Formula; Symmetry; Theory; Shear modulus G [GPa]
trigonal Sc₂Cu₄Ga₅ intermetallic; P3̄; ML-DFT-r2SCAN; 52
trigonal Ba(SH)₂; P3̄m1; ML-r2SCAN+rVV10; 7.1
monoclinic AlP₃O₉; Cc; ML-DFT-r2SCAN; 63
Lu2Al2Re3Hg6O21; P-1; ML-r2SCAN+rVV10; 41.6
monoclinic Ir₂Cu₃Ga₃ intermetallic; C2; ML-DFT-r2SCAN; 61
orthorhombic magnesium palladium cadmium oxide (MgPd₂CdO₆); Cmmm; ML-DFT-r2SCAN; 68
hexagonal LaTi₃₅Pd₂W intermetallic; P6̄m2; ML-DFT-r2SCAN; 41.3
tetragonal Mg₅Ir₂ICl; I4/mcm; ML-DFT-PBEsol; 17.7
wesselsite (SrCuSi₄O₁₀); -; ML-r2SCAN+U; 38.1
orthorhombic Pb₂YGeS₅; Cmc2₁; ML-r2SCAN+rVV10; 19.6
rhombohedral In₂GeTe₄; R3̄m; ML-DFT-r2SCAN; 11.5
orthorhombic LaAlGa₃Bi₂Rh; Amm2; ML-DFT-r2SCAN; 32.8
monoclinic Rb₂SiS₃; C2/m; ML-r2SCAN+rVV10; 8.7
monoclinic terbium nickel sulfide (Tb₅NiS₄); C2/m; ML-DFT-PBEsol; 49
monoclinic magnesium zirconium sulfide (Mg₄ZrS₆); C2/m; ML-DFT-r2SCAN; 43.3
monoclinic W₆Ta intermetallic; C2/c; ML-DFT-r2SCAN; 144
TlP; Pbam; ML-r2SCAN+rVV10; 14.4
LiRh(SO4)2; P-1; ML-r2SCAN+rVV10; 38.9
hexagonal Hf₃Ti₂Sn₃ intermetallic; P6₃/mmc; ML-DFT-r2SCAN; 59
tetragonal HgMn(TeCN)₄; I4̄; ML-DFT-r2SCAN; 3.97
Be2AlGe; Amm2; ML-DFT-r2SCAN; 51
orthorhombic cerium scandium nickel oxide (Ce₂ScNiO₆); Pnma; ML-r2SCAN+rVV10; 70
orthorhombic indium tungsten nitride (In₂WN₂); Pmm2; ML-r2SCAN+rVV10; 40.3
monoclinic potassium rubidium calcium fluoride (K₂RbCa₃F₉); P2₁/c; ML-DFT-r2SCAN; 21.8
monoclinic V₃Zn₂FeCo₅ intermetallic; C2/m; ML-DFT-r2SCAN; 96
monoclinic lanthanum calcium zirconium arsenide (La₂CaZrAs₄); P2/m; ML-DFT-r2SCAN; 46.5
trigonal barium strontium silver phosphide (BaSrAg₂P₂); P3̄m1; ML-DFT-r2SCAN; 38.6
rhombohedral GeAs₃; R3̄m; ML-DFT-r2SCAN; 22.0
tetragonal AcIr₂W₂ intermetallic; P4/nmm; ML-r2SCAN+rVV10; 66
VPd6Al; P4/mmm; ML-DFT-r2SCAN; 73
cubic Bi₃BPo₄; P4̄3m; ML-DFT-r2SCAN; 9.5
triclinic barium cadmium oxide (Ba₂CdO₃); P1̄; ML-DFT-r2SCAN; 26.0